Estimated by a model fitted to DFT

Calculations on the Si–F complex (Siᵢ–Fᵢ) in 3C-SiC in No. 216 with estimated DFT-HSE06 (remark: shallow levels aren't counted) yield a (3+/+) defect level above the top of the valence band of 0.28 eV. With estimated DFT-HSE06, we obtain for the Nb–Ag complex (Nb_Ge–Ag_Ge) in alpha-quartz GeO₂ a binding energy of the complex (Ag_Ge[3-] + Nb_Ge[+] ⇌ (Ag_Ge–Nb_Ge)[2-], energy released on pairing) of 2.38 eV. Calculations on the Ni–Ga complex (Niᵢ–Ga_Cu) in Cu₂O in No. 224 with ML-DFT-HSE06 (remark: shallow levels aren't counted) yield a (+/0) defect level above the top of the valence band of 1.2 eV. With estimated DFT-HSE06, we obtain for the H–S complex (Hᵢ–S_O) in ferroelectric orthorhombic HfO₂ (remark: shallow levels aren't counted) a (-/2-) defect level above the top of the valence band of 5.87 eV.